Approximate values from a learned model (not first-principles results):

cubic Bi4Ru3Se12 in I-43d, #220, neutral bismuth vacancy defect, Bi-rich by ML-DFT-r2SCAN => defect formation energy 2.3 eV
Zr3Ti3RhN4 in P-1, neutral N vacancy, N-rich by ML-DFT-r2SCAN => defect formation energy 3.8 eV
tetragonal AgIn2AsS2 in I-4m2, #119, neutral sulfur vacancy defect, S-rich by ML-r²SCAN+rVV10 => defect formation energy 2.3 eV
tetragonal Hf4TaNb3C5 in I4/mcm, #140, neutral carbon vacancy defect, C-rich by ML-DFT-r2SCAN => defect formation energy 2.3 eV
triclinic La8Ta7PO32 in P1, #1, neutral lanthanum vacancy defect, La-rich by ML-DFT-r2SCAN => defect formation energy 13.6 eV
tetragonal BaZnF4 in I4_1/a, #88, neutral fluorine vacancy defect, F-rich by ML-DFT-r2SCAN => defect formation energy 5.6 eV
orthorhombic Y2CuMnSe5 in Cmc2_1, #36, neutral copper vacancy defect, Cu-rich by ML-DFT-r2SCAN => defect formation energy 0.9 eV
monoclinic VCu3Ge3O3 in C2/m, #12, neutral copper vacancy defect, Cu-rich by ML-DFT-r2SCAN => defect formation energy 0.4 eV
orthorhombic Ca6CuAg5 in Cmmm, #65, neutral copper vacancy defect, Cu-rich by ML-DFT-r2SCAN => defect formation energy 0.2 eV
monoclinic In6Si3Te2S in C2, #5, neutral sulfur vacancy defect, S-rich by ML-r²SCAN+rVV10 => defect formation energy 2.7 eV
In27BiP26 in F-43m, neutral In vacancy, In-rich by ML-DFT-r2SCAN => defect formation energy 3.9 eV
trigonal K3YTa2O8 in P-3m1, #164, neutral oxygen vacancy defect, O-rich by ML-DFT-r2SCAN => defect formation energy 6.1 eV
hexagonal Be4AlGaC2N2 in P6_3cm, #185, neutral nitrogen vacancy defect, N-rich by ML-DFT-r2SCAN => defect formation energy 5.3 eV
hexagonal Y4SeS3 in P6_3/mmc, #194, neutral sulfur vacancy defect, S-rich by ML-DFT-r2SCAN => defect formation energy 4.7 eV
tetragonal BaCu2Sn2 in I4/mmm, #139, neutral tin vacancy defect, Sn-rich by ML-DFT-r2SCAN => defect formation energy 1.6 eV
zircon-type HoVO4, neutral oxygen vacancy defect, O-rich by ML-DFT-r2SCAN => defect formation energy 5.8 eV
BiGaO3 in Pc, neutral Bi vacancy, Bi-rich by ML-DFT-r2SCAN => defect formation energy 5.9 eV
cubic Pd2SnAl in Fm-3m, #225, neutral tin vacancy defect, Sn-rich by ML-DFT-r2SCAN => defect formation energy 0.0 eV
tetragonal In2BeSiS4 in I-42m, #121, neutral silicon vacancy defect, Si-rich by ML-DFT-r2SCAN => defect formation energy 2.0 eV
orthorhombic Li2BaW2O8 in Cmcm, #63, neutral tungsten vacancy defect, W-rich by ML-DFT-r2SCAN => defect formation energy 12.7 eV
triclinic Cu2Ti2O5 in P-1, #2, neutral oxygen vacancy defect, O-rich by ML-DFT-r2SCAN => defect formation energy 4.4 eV
trigonal Rh2MoS6 in P321, #150, neutral sulfur vacancy defect, S-rich by ML-DFT-r2SCAN => defect formation energy 2.1 eV
BaW2(PO4)2 in P-3, neutral O vacancy, O-rich by ML-r²SCAN+U => defect formation energy 4.6 eV
rhombohedral Nb7Cu6 in R-3m, #166, neutral niobium vacancy defect, Nb-rich by ML-DFT-r2SCAN => defect formation energy 2.3 eV